Predictions of a model fitted to DFT.

orthorhombic Y2ZrTe5 (space group Pnma, No. 62), absolute temperature 300 K by ML-r2SCAN → median lifetime (heat carriers) 11 ps
rhombohedral AgTbSe2 (space group R-3m, No. 166), absolute temperature 300 K by ML-r²SCAN+rVV10 → median lifetime (heat carriers) 2.8 ps
orthorhombic CaAgScTe3 (space group Aem2, No. 39), absolute temperature 300 K by ML-r²SCAN+rVV10 → median lifetime (heat carriers) 8 ps
cubic Pt2Ga2O7 (space group Fd-3m, No. 227), absolute temperature 300 K by ML-r2SCAN → median lifetime (heat carriers) 24 ps
monoclinic AgSrInSe3 (space group C2/c, No. 15), absolute temperature 300 K by ML-r²SCAN+rVV10 → median lifetime (heat carriers) 5 ps
orthorhombic AgInSeS (space group I2_12_12_1, No. 24), absolute temperature 300 K by ML-r2SCAN → median lifetime (heat carriers) 3.3 ps
rhombohedral Zn3In2S6 (space group R3, No. 146), absolute temperature 300 K by ML-r²SCAN+rVV10 → median lifetime (heat carriers) 58 ps
monoclinic ZrTa2In2PtO12 (space group C2/c, No. 15), absolute temperature 300 K by ML-r2SCAN → median lifetime (heat carriers) 15 ps
HfF4 (space group P42/m), at 300 K by ML-r2SCAN → median lifetime (heat carriers) 9 ps
orthorhombic NbBC2S7 (space group Cmmm, No. 65), absolute temperature 300 K by ML-r2SCAN → median lifetime (heat carriers) 10 ps
trigonal BaSr2Sb2 (space group P-3m1, No. 164), absolute temperature 300 K by ML-r²SCAN+rVV10 → median lifetime (heat carriers) 12 ps
tetragonal BaMnO2 (space group I-42d, No. 122), absolute temperature 300 K by ML-r²SCAN+U → median lifetime (heat carriers) 8 ps
BiSeI (space group P4/nmm), at 300 K by ML-r²SCAN+rVV10 → median lifetime (heat carriers) 12 ps
triclinic Ni2SnMoF12 (space group P-1, No. 2), absolute temperature 300 K by ML-r²SCAN+U → median lifetime (heat carriers) 5 ps
trigonal PbBiInCl6 (space group P-31c, No. 163), absolute temperature 300 K by ML-r²SCAN+rVV10 → median lifetime (heat carriers) 5 ps
monoclinic Sr2TiO4 (distrontium titanate) (space group Pc, No. 7), absolute temperature 300 K by ML-r²SCAN+rVV10 → median lifetime (heat carriers) 5 ps
rhombohedral RuSF (space group R3m, No. 160), absolute temperature 300 K by ML-r²SCAN+rVV10 → median lifetime (heat carriers) 20 ps
orthorhombic Zn4Al2Si2O11 (space group Ibam, No. 72), absolute temperature 300 K by ML-r2SCAN → median lifetime (heat carriers) 27 ps
monoclinic Zn3In4Te9 (space group C2, No. 5), absolute temperature 300 K by ML-r²SCAN+rVV10 → median lifetime (heat carriers) 47 ps
ScGa4CoN6 (space group P-1), at 300 K by ML-r2SCAN → median lifetime (heat carriers) 45 ps
tetragonal Lu2YKAs2O2 (space group P-4m2, No. 115), absolute temperature 300 K by ML-r2SCAN → median lifetime (heat carriers) 7 ps
monoclinic Ca2Ta(PO4)3 (space group C2/m, No. 12), absolute temperature 300 K by ML-r2SCAN → median lifetime (heat carriers) 1.7 ps
rhombohedral Mn2InCr3S8 (space group R-3m, No. 166), absolute temperature 300 K by ML-r2SCAN → median lifetime (heat carriers) 43 ps
triclinic PdTiBr6 (space group P-1, No. 2), absolute temperature 300 K by ML-r²SCAN+U → median lifetime (heat carriers) 6 ps
hexagonal Hg3SbBO3 (space group P6_3/mmc, No. 194), absolute temperature 300 K by ML-r2SCAN → median lifetime (heat carriers) 8 ps
monoclinic BeAs2 (space group P2_1/c, No. 14), absolute temperature 300 K by ML-r2SCAN → median lifetime (heat carriers) 132 ps
monoclinic Mg3Al2F8 (space group C2/m, No. 12), absolute temperature 300 K by ML-r²SCAN+rVV10 → median lifetime (heat carriers) 7 ps
monoclinic AgMg2GaS4 (space group P2, No. 3), absolute temperature 300 K by ML-r2SCAN → median lifetime (heat carriers) 21 ps
K4ZnP2 (space group R-3m), at 300 K by ML-r²SCAN+rVV10 → median lifetime (heat carriers) 8 ps
Zn3Hg2Rh5N5O5 (space group Cm), at 300 K by ML-r2SCAN → median lifetime (heat carriers) 10 ps
rhombohedral Tl2CdSiTe4 (space group R3m, No. 160), absolute temperature 300 K by ML-r²SCAN+rVV10 → median lifetime (heat carriers) 3.5 ps
cubic Sc2MnS4 (space group Fd-3m, No. 227), absolute temperature 300 K by ML-r2SCAN → median lifetime (heat carriers) 33 ps